{"formula": "Fm-3m LaN(100) on P4/mmm TlAlF4(001)", "xc": "ML-r²SCAN+rVV10", "shortest interfacial contact distance [Å]": 2.8}
{"formula": "Cs2I4KNa", "sg": "P2/m", "xc": "ML-r²SCAN+rVV10 shifted to the HSE06 gap", "photon energy at which the direct absorption coefficient reaches 1 μm⁻¹ [eV]": 4.8}
{"formula": "MnY2S4O16", "sg": "P21/c", "xc": "ML-r²SCAN+U shifted to the HSE06 gap", "static refractive index n(0)": 1.6}
{"formula": "AlHf2NaO6", "sg": "C2/c", "xc": "ML-r²SCAN+U", "TD derived from the average phonon frequency [K]": 710}
{"formula": "Y10Hf3Pt2Se15O10", "sg": "Cmcm", "xc": "ML-r²SCAN+rVV10 shifted to the HSE06 gap", "photon energy at which the direct absorption coefficient reaches 1 μm⁻¹ [eV]": 1.8}
{"formula": "Cl8Cs2K4Ra", "sg": "Pm", "xc": "ML-r²SCAN with spin–orbit coupling", "spin-splitting energy ΔE (CB) [meV]": 0}
{"formula": "C12H24Au2W4NiO18Sr2", "sg": "P-1", "xc": "ML-r²SCAN+U+rVV10", "energy offset ΔE to the next same-spin valence band [eV]": 0.18}
{"formula": "C20H22F4O6Te2", "sg": "C2", "xc": "ML-r²SCAN+rVV10 shifted to the HSE06 gap", "theoretical maximum power conversion efficiency of a 0.5 μm thick solar cell from direct absorption [%]": 0}
{"formula": "MnKF3", "sg": "Pnma", "xc": "ML-r2SCAN", "highest LO phonon frequency at Γ [cm-1]": 484}
{"formula": "RhSi3Y2", "sg": "Fmmm", "xc": "ML-r2SCAN", "absorption cross section per unit volume of a small sphere in water from 400 to 700 nm [μm²/μm³]": 14}
{"formula": "RhTaWZr", "sg": "P4mm", "xc": "ML-r2SCAN", "elastic stiffness constant C11 [GPa]": 307}
{"formula": "Al7Se10", "sg": "R32", "xc": "ML-r2SCAN", "mean phonon frequency [cm-1]": 209}
{"formula": "CaHgO2", "sg": "R-3m", "xc": "ML-r²SCAN shifted to the HSE06 gap", "coefficient of direct absorption for 589 nm light [per μm]": 0}
{"formula": "BaRhSi2", "sg": "Pnma", "xc": "ML-r2SCAN", "atomisation energy per atom [eV atom⁻¹]": 4.9}
{"formula": "Li3NaP", "sg": "P4/nmm", "xc": "ML-r2SCAN", "interband contribution to ε2 at 1.25 eV": 1.9}